ML estimates:

compound	symmetry	system	theory	remark	result
La3Hf4Ti4Cr2Cu3	P4/mmm	-	ML-r²SCAN	-	plasma frequency 2.68 eV
SrAu2F8	P4/mcc	-	ML-r²SCAN	-	electronic contribution to the dielectric constant 2.45
stack of two CuI monolayers	-	-	ML-r2SCAN+rVV10	this method failed a lab check	work of adhesion (W_ad) 0.255 J m-2
CdTe(100) [F-43m] grown on BaTe(100) [Fm-3m]	-	-	ML-r2SCAN+rVV10	this method failed a lab check	ideal work of separation (W_sep) 0.55 J m-2
tetragonal MgSc3S4	I4/mmm	-	ML-HSE06	-	predicted E_gap 0.00 eV
cubic Cs6CdCl8	Fm-3m	neutral Cl vacancy, Cl-rich	ML-r2SCAN+rVV10	-	defect formation enthalpy ΔH_f 4.02 eV
SrPbBi2TiNb2O12	I4mm	-	ML-r2SCAN+rVV10	-	formation enthalpy -2.53 eV/atom
triclinic ordered BiCd0.5Zn0.5O2Cl	P1	O vacancy	ML-DD-RSH-CAM	further charges may be stable	donor level (+/0) above E_v 3.10 eV
a-ZrO2/crystalline Ti3Ag interface	-	-	ML-r²SCAN	a learned potential made the glass	unrelaxed work of adhesion 4.22 J m-2
CuAu	P4/mmm	(211) surface	ML-r²SCAN	-	work function φ 4.79 eV
amorphous Si0.6Ge0.4O2 on SiGe	-	-	ML-r2SCAN with hybrid band edges	a learned potential made the glass; this method failed a lab check	conduction band discontinuity (Si0.6Ge0.4O2 minus SiGe) 2.39 eV
BaLaGaO4	P212121	La on Ga's site, in the growth that favours it most	ML-r2SCAN with HSE06 band edges	further charges may be stable	formation energy for E_F in the middle of the band gap 1.76 eV
monoclinic Si2Ru2Rh	P2_1/m	neutral Ru vacancy, Ru-rich	ML-r²SCAN	-	defect formation enthalpy ΔH_f 1.42 eV
Ag4Ga2Co	P-1	-	ML-r²SCAN	-	plasma frequency 4.52 eV
orthorhombic Ir2SiBi	Pmc2_1	-	ML-r²SCAN	-	modulus of elasticity in shear 64 GPa
Pt(111) [Fm-3m]/CaO(100) [Fm-3m] interface, coincidence cell 2	-	-	ML-r2SCAN+rVV10 with HSE06 band edges	this method failed a lab check	electron injection barrier 3.13 eV